NiB2F8 [C2/c] by ML-r²SCAN+U+rVV10 -> electron effective mass 46 m₀
amorphous Ga11Ge13Si9S67 by ML-r²SCAN+D3 (remark: a learned potential made the glass) -> formation energy -0.4 eV atom⁻¹
monoclinic Ga2O3(100)/trigonal Ag2BaS2(0001) heterojunction by ML-r²SCAN+rVV10 with HSE06 band edges -> valence band offset ΔE_v (positive if lower in Ag2BaS2) -2.5 eV
Al2NiDy2Sr4O11 [C2/m] by ML-HSE06 -> high-frequency dielectric constant 3.5
orthorhombic BaSi2O5(100)/orthorhombic Ta3N5(001) heterojunction by ML-r²SCAN+rVV10 with HSE06 band edges -> valence band offset ΔE_v (positive if lower in Ta3N5) -3.3 eV
(001)-oriented Mo2V3O12 surface [Pbcn] by ML-r2SCAN -> electron work function 6.0 eV
Al2Bi3Ge2 [Immm] by ML-HSE06 -> predicted E_g 0.0 eV
Sb27Al5Te68 glass by ML-r²SCAN+rVV10 (remark: a learned potential made the glass) -> Young's modulus 21 GPa